Q: What does ML-r2SCAN+rVV10 give for bilayer CrTaTe4 (remark: this method failed a lab check)?
A: The work of separation is 0.352 J/m².

Q: What does ML-r2SCAN+rVV10 give for the Nb2AgTe4 homobilayer (remark: this method failed a lab check)?
A: The work of separation is 0.449 J/m².

Q: What does ML-r2SCAN+rVV10 give for the TaTe4I homobilayer (remark: this method failed a lab check)?
A: The work of separation is 0.289 J/m².

Task: estimate the ML-r2SCAN+rVV10 result for bilayer ReTe2 (remark: this method failed a lab check).
Answer: work of separation 0.338 J/m²

Task: estimate the ML-r2SCAN+rVV10 result for bilayer Ta2AsS2 (remark: this method failed a lab check).
Answer: work of separation 0.385 J/m²

Task: estimate the ML-r2SCAN+rVV10 result for bilayer Na2MgSe2O6(H2O)2 (remark: this method failed a lab check).
Answer: work of separation 0.363 J/m²

Task: estimate the ML-r2SCAN+rVV10 result for the Bi3S4 homobilayer (remark: this method failed a lab check).
Answer: work of separation 0.317 J/m²

Q: What does ML-r2SCAN+rVV10 give for bilayer ThS3 (remark: this method failed a lab check)?
A: The work of separation is 0.279 J/m².

Task: estimate the ML-r2SCAN+rVV10 result for the InSiSe3 homobilayer (remark: this method failed a lab check).
Answer: work of separation 0.251 J/m²

Q: What does ML-r2SCAN+rVV10 give for the TaOTe2 homobilayer (remark: this method failed a lab check)?
A: The work of separation is 0.346 J/m².

Task: estimate the ML-r2SCAN+rVV10 result for the HgS homobilayer (remark: this method failed a lab check).
Answer: work of separation 0.405 J/m²

Task: estimate the ML-r2SCAN+rVV10 result for bilayer ScCl2 (remark: this method failed a lab check).
Answer: work of separation 0.191 J/m²

Q: What does ML-r2SCAN+rVV10 give for bilayer In2S5 (remark: this method failed a lab check)?
A: The work of separation is 0.380 J/m².

Q: What does ML-r2SCAN+rVV10 give for the CdBr2 homobilayer (remark: this method failed a lab check)?
A: The work of separation is 0.185 J/m².

Task: estimate the ML-r2SCAN+rVV10 result for the WTeSe3 homobilayer (remark: this method failed a lab check).
Answer: work of separation 0.317 J/m²

Q: What does ML-r2SCAN+rVV10 give for bilayer NbO2I (remark: this method failed a lab check)?
A: The work of separation is 0.267 J/m².